Compound, Symmetry, Case, Functional, Remark, Result
Sb/AlN(000-1), -, -, ML-r²SCAN, -, interface energy 1.9 J/m²
amorphous 75Y2O3-25Ta2O5 (mol%), -, -, ML-r2SCAN+rVV10, a learned potential made the glass, density 6.2 g/cm³
"β-Al0.25Ga1.75O3/β-Al0.5In0.5GaO3 interface, (010) orientation, at the in-plane lattice constant of β-Ga2O3", -, -, an ML model of a dielectric-dependent hybrid + SOC, this method failed a lab check, electron barrier from the first layer into the second -0.4 eV
Sr3Si8P14, "P2_1/c, No. 14", temperature: 300, ML-r²SCAN, -, mean lattice thermal conductivity with one isotope of each element at 300 K by the Boltzmann equation in r2SCAN 2.4 W/(m K)
O8Mg3, "C2/m, No. 12", -, ML-r²SCAN, -, estimated band gap 0.8 eV
AlGaP2O8, "I-4, No. 82", -, ML-r²SCAN, -, static dielectric constant 4.5
Cs2Ge2Se3, "P2_13, No. 198", -, ML-r²SCAN, -, formation energy -0.8 eV/atom
amorphous Ge25As19Sb19Te37, -, -, an ML model of a learned potential, -, density 5.5 g/cm³
CaGd2O4, Pnma, (001) surface, ML-r2SCAN+rVV10, -, ionization energy 5.7 eV
Bi(0001) on MgF2(100) (rutile structure), -, -, ML-r2SCAN+rVV10 with HSE06 band edges, -, electron barrier 2.3 eV
Ca2Pt5Ge3, "Ibam, No. 72", "Ca–Pt exchange defect, charge: 0", ML-r²SCAN, -, energy to exchange two nearby atoms 2.4 eV
LiAg2S3, "F-43m, No. 216", -, ML-r²SCAN, -, formation energy -0.3 eV/atom
Sc, "Im-3m, No. 229", dilute Sr impurity, ML-r²SCAN, -, heat of solution from its element 1.6 eV
"Zn0.25Mg0.75S0.4375Te0.5625/In0.875Al0.125As interface, (001) orientation, at the in-plane lattice constant of CdTe", -, -, ML-HSE06 + SOC, this method failed a lab check, electron barrier from the first layer into the second -1.3 eV
K2RaSnS4, "I-42m, No. 121", -, ML-r2SCAN+rVV10, -, formation energy -1.4 eV/atom
MgO(11-23) surface, "R-3m, No. 166", -, an ML model of the study of adsorption in HSE06+D4 (starting from r2SCAN's structures), -, adsorption energy of H by HSE06+D4 0.9 eV
BiTi8O7, "Cmmm, No. 65", "oxygen vacancy hopping, path: the easiest", ML-r2SCAN on a learned potential's paths, -, migration barrier 1.6 eV
Sr3BiMgNb3O13, "P3_1, No. 144", -, ML-r²SCAN, -, bulk modulus 119 GPa
Sr5Si3 on GaN(10-10), -, -, ML-r2SCAN with HSE06 band edges, this method failed a lab check, electron barrier 1.0 eV
Ni(111) on a rock salt-structured VN(110) substrate, -, -, ML-r2SCAN+rVV10, this method failed a lab check, work of separation 3.8 J/m²
Th5Os2Au2, Cmce, -, ML-r²SCAN, -, mean linear thermal expansion at 300 K 10 ppm/K
Fr3LuI6, "C2/m, No. 12", -, ML-HSE06, -, estimated band gap 4.5 eV
Sr16CoNi7O24, P42/mmc, -, ML-r²SCAN, -, mean electron effective mass 3 m_e
Mg2BeN2, R-3m, (01-12) surface, ML-r²SCAN, -, surface energy 1.1 J/m2
amorphous Si37As6Se31Te26, -, -, ML-r2SCAN+D3, a learned potential made the glass, estimated gap without tail states 1.7 eV
Lu2Co3NiRb2, Pmm2, -, ML-r²SCAN, -, estimated band gap 0.0 eV
Ca2CrO3Br, P4/nmm, -, ML-r2SCAN+U+rVV10, -, hole mass 2.9 m_e
a-Nb0.8Hf0.2O2.06N0.23 in contact with 4H-SiC, -, -, ML-r2SCAN with hybrid band edges, a learned potential made the glass; this method failed a lab check, electron barrier -0.4 eV
Ti6BAs2, P-62m, -, ML-r²SCAN, -, formation energy -0.9 eV/atom
amorphous Pt71Ta17Mg12 oxynitride with 9% N, -, -, ML-r²SCAN, a learned potential made the glass, estimated gap with tail states 2.4 eV
La2Al2Ni2B10Rh7, P-31m, -, ML-r²SCAN, -, plasma frequency 3.0 eV
La3GaSe6, I212121, (121) surface, ML-r2SCAN+rVV10, -, ionization energy 5.4 eV